Machine-learning estimates, not calculations

Calculations on a complex of a Ta substitutional on Hf and the K interstitial (Ta_{Hf}–Kᵢ) in ferroelectric orthorhombic HfO₂ with ML-HSE06 yield a binding energy (positive if they attract) (between neutral defects) of 1.17 eV.